ML-r2SCAN with HSE06 band edges predicts that Au3Cu/Si (001), with N segregated at the interface (remark: this method failed a lab check) has an electron barrier of 0.62 eV. ML-r2SCAN with HSE06 band edges gives a vacant zirconium site (Va_Zr) in Ba4Zr3O10 (No. 139) (growth conditions most conducive to defect formation) (remark: further charges may be stable) a formation energy with Fermi level in mid gap of 2.52 eV. an ML model of a dielectric-dependent hybrid with spin–orbit coupling gives the KTaxNb1−xO3 (x = 0.75)–BaSnO3 heterointerface on a (001) SrSn0.25Ti0.75O3 substrate (remark: this method failed a lab check) a hole barrier from the first layer into the second of 0.32 eV. ML-r2SCAN+rVV10 with HSE06 band edges gives the Nb (110)–single-layer GaTe interface (remark: this method failed a lab check) an electron barrier of 0.62 eV.